Machine-learning estimates, not calculations

Compound  Functional  Remark  Work of separation (WoS) [J/m^2]
P3̄1m PbSb₂O₆ (112̄0) on P6₃/mmc BaNiO₃ (101̄0)  surrogate r2SCAN+rVV10  -  0.7
P4/mmm TiAl (101) on P6₃/mmc Ta₂GaC (0001)  surrogate r2SCAN+rVV10  -  4.6
Pm3̄m Sr₃SnO (100) on Fm3̄m YB₁₂ (100)  surrogate r2SCAN+rVV10  -  2.2
I4/mmm In (110) on P3̄m1 MgBe₂N₂ (101̄1)  surrogate r2SCAN+rVV10  this method failed a lab check: work of separation  0.4
Pnma Ca₂Si (001) on Fm3̄m LiBr (100)  surrogate r2SCAN+rVV10  -  0.5
P-62m TaN(10-10) on P4/mbm V3B2(100)  surrogate r2SCAN+rVV10  -  4.6
Cmcm TiSi₂ (010) on Fm3̄m Ag (100)  surrogate r2SCAN+rVV10  -  2.4
Pm-3m BaZrO3(110) on P213 FeSi(110)  surrogate r2SCAN+rVV10  -  1.9